Here, Ce2SeO2 has an ML-estimated Debye temperature θ_D of 300 K.
Here, NdMn6In6 has an ML-estimated Debye temperature θ_D of 270 K.